Estimated by a model fitted to DFT

ML-r²SCAN+rVV10 gives trigonal Ge₂As₂Te₅ (0001) covered by fcc Cu (110) (remark: this method failed a lab check: work of separation) a work of interfacial separation of 1.5 J/m^2.

ML-r²SCAN+rVV10 predicts that tetragonal ScPO₄ (110) covered by orthorhombic ScAlN₂ (010) [wurtzite (10-10)] has a work of interfacial separation of 1.1 J/m^2.

ML-r²SCAN+rVV10 gives I4/mmm In(110) on Pbca HfO2(010) (remark: this method failed a lab check: work of separation) a work of interfacial separation of 0.8 J/m^2.

ML-r²SCAN+rVV10 predicts that monoclinic Ni₃Sn₄ (201̄) covered by cubic Fe (110) has a work of interfacial separation of 3.4 J/m^2.